{"formula": "LiNbO2", "sg": "P63/mmc", "case": "O vacancy", "xc": "ML-DFT-HSE06", "remark": "further charges may be stable", "transition level above valence band (0/-1) [eV]": 1.76}
{"formula": "Cd0.5Zn0.5S/MgS heterojunction, pseudomorphic on Ge(110)", "xc": "ML-HSE06 with spin–orbit coupling", "remark": "this method failed a lab check", "electron barrier from the first layer into the second [eV]": 1.07}
{"formula": "cubic lithium cadmium phosphide (LiCdP)", "sg": "F-43m, #216", "case": "(110) surface", "xc": "ML-DFT-r2SCAN", "ionization energy [eV]": 4.38}
{"formula": "In0.375Ga0.625As0.875Sb0.125/GaAs heterojunction, pseudomorphic on GaSb(001)", "xc": "ML-HSE06 with spin–orbit coupling", "remark": "this method failed a lab check", "electron barrier from the first layer into the second [eV]": 0.12}
{"formula": "Sr2MnTiO6", "sg": "P-43m", "xc": "ML-r2SCAN+U", "shear modulus [GPa]": 126}
{"formula": "amorphous Sb28Ge9S44Se19", "xc": "ML-r2SCAN with HSE06's shift", "remark": "a learned potential made the glass; this method failed a lab check", "estimated Tauc gap [eV]": 1.87}
{"formula": "tetragonal Na2SbO4", "sg": "P4_122, #91", "xc": "ML-DFT-r2SCAN", "estimated band gap [eV]": 1.65}
{"formula": "CoInF5", "sg": "C2/c", "xc": "ML-r2SCAN+U and HSE06", "electronic permittivity": 2.26}
{"formula": "a-MgO-WO3 (molar ratio 85:15)", "xc": "ML-r2SCAN with HSE06's shift", "remark": "a learned potential made the glass; this method failed a lab check", "estimated Tauc gap [eV]": 4.36}
{"formula": "(111) tetragonal ZrPNi surface", "sg": "P4/nmm, #129", "xc": "ML-DFT-r2SCAN", "work function [eV]": 3.99}
{"formula": "monoclinic cesium lithium vanadium iodide (Cs2LiVI6)", "sg": "Cc, #9", "xc": "ML-r2SCAN+U+rVV10", "hole mass [m_e]": 2.07}
{"formula": "MgTa2Co3Sb3", "sg": "Cc", "case": "Sb vacancy", "xc": "ML-DFT-HSE06", "remark": "further charges may be stable", "transition level above valence band (+1/0) [eV]": 0.75}